Predictions of a model fitted to DFT for materials that may not exist (not calculations):

Calculations on EuPt4Ge12 in Im-3 with ML-r²SCAN yield an incompressibility of 112 GPa. With ML-r²SCAN, we obtain for ScMg2IrO8 in Cmmm an incompressibility of 151 GPa. With ML-r²SCAN, we obtain for YHfMg2Fe5 in No. 216 an incompressibility of 93 GPa. Calculations on Sr5Nb5O16 in No. 31 with ML-r²SCAN yield an incompressibility of 169 GPa.